Machine-learning estimates, not calculations

ZnSe(100) with a VRh3(100) overlayer was studied in estimated r²SCAN+rVV10 (remark: this method failed a lab check: work of separation), where its work of separation per unit area equals 2.33 J m-2.
Fm-3m Al(111) on Pm-3m CuAu3(111) was studied in estimated r²SCAN+rVV10, where its work of separation per unit area equals 2.89 J m-2.
Fm-3m DyH2(111) on P63/mmc SrCuAs(0001) was studied in estimated r²SCAN+rVV10 (remark: this method failed a lab check: work of separation), where its work of separation per unit area equals 0.77 J m-2.
Within estimated r²SCAN+rVV10, the interface between Cr(110) and PtCoO2(01−12) (remark: this method has passed no lab check, and failed one on pairs that react) is found to have an interface separation energy of 3.7 J m-2.
KCuO2(010) with a CaAgAs(10-10) overlayer was studied in estimated r²SCAN+rVV10, where its work of separation per unit area equals 1.34 J m-2.
Within estimated r²SCAN+rVV10, Pm-3m YbHg(110) on R-3m Ge4As2Te7(0001) (remark: this method failed a lab check: work of separation) is found to have a work of separation per unit area of 1.32 J m-2.
Pm-3m TbHg(110) on Imm2 Cu2SnTe3(010) was studied in estimated r²SCAN+rVV10, where its work of separation per unit area equals 1.59 J m-2.
Within estimated r²SCAN+rVV10, the interface between Mg(0001) and LiTaO3(10−10) (remark: this method failed a lab check: a work of adhesion's change between two substrates) is found to have an interface separation energy of 1.16 J m-2.
Au2O3(110) with a NbRu(111) overlayer was studied in estimated r²SCAN+rVV10 (remark: this method failed a lab check: work of separation), where its work of separation per unit area equals 6.56 J m-2.
Within estimated r²SCAN+rVV10, YRh2(110) with a NiAs(10-10) overlayer is found to have a work of separation per unit area of 2.88 J m-2.
P-3m1 MgI2(01-11) on F-43m CdS(110) was studied in estimated r²SCAN+rVV10, where its work of separation per unit area equals 0.31 J m-2.
YAlO3(110) with a NiTe2(0001) overlayer was studied in estimated r²SCAN+rVV10 (remark: this method failed a lab check: work of separation), where its work of separation per unit area equals 0.42 J m-2.
CaGeN2(001) with a HfGe2(010) overlayer was studied in estimated r²SCAN+rVV10 (remark: this method failed a lab check: work of separation), where its work of separation per unit area equals 2.55 J m-2.
AgCd2GaS4(110) with an Ag3PSe4(110) overlayer was studied in estimated r²SCAN+rVV10, where its work of separation per unit area equals 0.58 J m-2.
Within estimated r²SCAN+rVV10, GdNbO4(010) with a trigonal La2O3(0001) overlayer is found to have a work of separation per unit area of 1.49 J m-2.
Li3NbO4(110) with a K2Te(110) overlayer was studied in estimated r²SCAN+rVV10, where its work of separation per unit area equals 0.52 J m-2.
the interface between Ce(001) and Ta-terminated Ta2AlC(0001) was studied in estimated r²SCAN+rVV10 (remark: this method has passed no lab check, and failed one on pairs that react), where its interface separation energy equals 3.54 J m-2.
Within estimated r²SCAN+rVV10, hexagonal BN(0001) with a Nd2O3(0001) overlayer is found to have a work of separation per unit area of 0.25 J m-2.
R-3m LiPb(01-12) on I23 Bi12SiO20(110) was studied in estimated r²SCAN+rVV10 (remark: this method failed a lab check: work of separation), where its work of separation per unit area equals 1.01 J m-2.
Within estimated r²SCAN+rVV10, CdO(100) with a NbIr3(110) overlayer (remark: this method failed a lab check: work of separation) is found to have a work of separation per unit area of 2.29 J m-2.
Within estimated r²SCAN+rVV10, PbF2(111) with a WSi2(101) overlayer (remark: this method failed a lab check: work of separation) is found to have a work of separation per unit area of 0.71 J m-2.
Within estimated r²SCAN+rVV10, Ti2O(01-11) with a TaSe3(10-2) overlayer is found to have a work of separation per unit area of 1.89 J m-2.
R-3m PtCoO2(0001) on P63/mmc Zr(10-10) was studied in estimated r²SCAN+rVV10, where its work of separation per unit area equals 6.77 J m-2.
Within estimated r²SCAN+rVV10, TiAl3(001) with a LuIr2(100) overlayer is found to have a work of separation per unit area of 4.67 J m-2.